Machine-learning estimates for real and hypothetical materials (not calculations).

Calculations on germanium monoxide (I4/m) with ML-HSE yield a predicted band gap of 2.3 eV.